# Values estimated by a neural network for materials that may not exist (not simulated directly)

Task: estimate the ML-r2SCAN result for a neutral vacant arsenic site in Ba3Ga2As4 in C2/c, no. 15 (As-rich).
Answer: E_form 2.6 eV

Task: estimate the ML-r2SCAN+rVV10 result for BaMg2Sb2(10-11) (P-3m1) deposited on SnRu(110) (Pm-3m) (remark: this method failed a lab check).
Answer: work of separation 1.2 J/m2

Task: estimate the ML-GW (G₀W₀@r2SCAN) result for ZnSiP2 in Pmc21.
Answer: estimated Eg 1.6 eV

Task: estimate the ML-r2SCAN result for DyZn3Fe2B3 in Immm, no. 71.
Answer: direction-averaged coefficient of linear thermal expansion (CLTE) at 300 K 11 ×10⁻⁶ K⁻¹